Machine-learning estimates, not calculations

WN(10-12) [P-6m2]/ThP(100) [Fm-3m] junction by ML-predicted r2SCAN+rVV10 => work of separation 3.3 J/m²
Ni3Sn4(001) [C2/m]/CaSe(100) [Fm-3m] junction by ML-predicted r2SCAN+rVV10 (remark: this method failed a lab check: work of separation) => work of separation 0.7 J/m²
V3Ge(110) [Pm-3n]/YMg(110) [Pm-3m] junction by ML-predicted r2SCAN+rVV10 => work of separation 2.8 J/m²
TaN(100) [Fm-3m]/PbBr2(100) [Pnma] junction by ML-predicted r2SCAN+rVV10 (remark: this method failed a lab check: work of separation) => work of separation 1 J/m²